Properties predicted by machine learning for possibly hypothetical materials (not first-principles results):

formula & method & remark & unrelaxed work of separation [J/m²] \\
\hline
silica with a Rh$_3$Ta overlayer & ML-r2SCAN meta-GGA & a learned potential made the glass & 0.83 \\
hafnium silicate with a CoLu overlayer, with 2 interfacial O atoms per nm² & ML-r2SCAN meta-GGA & a learned potential made the glass & 2.47 \\
hafnium oxide with a CdTc overlayer & ML-r2SCAN meta-GGA & a learned potential made the glass & 0.69 \\
ZrPt on amorphous Al2O3 & ML-r2SCAN meta-GGA & a learned potential made the glass & 2.86 \\